Estimates, from a fitted model

Each compound, then its ML-estimated refractive index n
Cs2Ba2Cr3O12 = 1.83
NaTi2SbO6 = 2.25
Na5NO5 = 1.51
ZnCuO2 = 2.42
LiK2H4Cl3O2 = 1.52
Tl3HgSb3Cl14 = 2.03
K2Mn2Se3O12 (P213) = 1.68
H8Na2NiO12Se2 = 1.56
BeMoO4 = 1.81
AgC2N2Cl = 1.77
cadmium tin nitride = 2.69
Y5Sc5Si2O19 = 1.95
CoCr0.9Mg0.1O2 = 2.48
NaGaS2 = 2.10
CaH2CFO3 = 1.55
SbBrO = 2.31
sodium hexafluorogallate = 1.35
CoFO = 2.25
CaAlH2ClO3 = 1.64
LaH7C2SO8 = 1.68
KGd3F10 = 1.50
K3PtIBr6 = 1.96
In6GeTe10 = 3.23
Sn2PI8Br3 = 2.57
CeAsS3 = 2.71
YPH2O5 = 1.69
AlNaTiO4 = 1.75
K3Al3SbIrSe10 = 2.42
Na2Mg2(SO4)3 = 1.54
ZnH8PdN2Cl8 = 1.75
Ca4HgSe5 = 2.54
Si3AgH5C2N9 = 1.78